Estimates for ideal, clean interfaces

{"formula": "SrPd5(0001) on top of GdGaO3(110)", "xc": "ML-r2SCAN+rVV10", "remark": "this method failed a lab check: work of separation", "work of separation W_sep [J/m²]": 1.8}
{"formula": "FeAl3Si2(100) on top of CoSi(100)", "xc": "ML-r2SCAN+rVV10", "work of separation W_sep [J/m²]": 2.7}
{"formula": "Tl(0001) on top of NaInSe2(10-14)", "xc": "ML-r2SCAN+rVV10", "remark": "this method failed a lab check: work of separation", "work of separation W_sep [J/m²]": 0.5}
{"formula": "Pnma IrSi(010) on Pm-3m AuZn(110)", "xc": "ML-r2SCAN+rVV10", "work of separation W_sep [J/m²]": 2.7}
{"formula": "LaPb3(110) on top of Sr2ZnN2(110)", "xc": "ML-r2SCAN+rVV10", "remark": "this method failed a lab check: work of separation", "work of separation W_sep [J/m²]": 1.1}
{"formula": "Y3Ge5(001) on top of HfRu(110)", "xc": "ML-r2SCAN+rVV10", "work of separation W_sep [J/m²]": 2.9}
{"formula": "Pnma CoB(110) on Pm-3m VRh3(100)", "xc": "ML-r2SCAN+rVV10", "work of separation W_sep [J/m²]": 5.4}
{"formula": "R-3m PtCoO2(0001) on Pnma ThS2(001)", "xc": "ML-r2SCAN+rVV10", "remark": "this method failed a lab check: work of separation", "work of separation W_sep [J/m²]": 3.3}